Learned estimates of DFT results (not simulated directly):

With ML-r²SCAN, we obtain for La₆Mg₃Fe₉Sn₂₅ [P4/mmm, #123] a bulk modulus K of 66 GPa.